Neural-network predictions

Crystal & Symmetry & Functional & Result \\
\hline
Ag1 Ga5 Rh6 & Cmmm, no. 65 & ML-r2SCAN meta-GGA & density 10.8 g/cm³ \\
Hf1 Ru49 Si21 W1 & P6₃mc, no. 186 & ML-r2SCAN meta-GGA & vibrational free energy (100 K) 38.3 meV/atom \\